| Crystal | Space group | Method | Volume [A^3/atom] |
|---|---|---|---|
| magnesium manganese oxide (Mg4MnO5) | I4/m | ML-r²SCAN+rVV10 | 9.48 |
| barium yttrium gallium oxide (BaY2Ga2O7) | Pmm2 | ML-r²SCAN+U | 12.9 |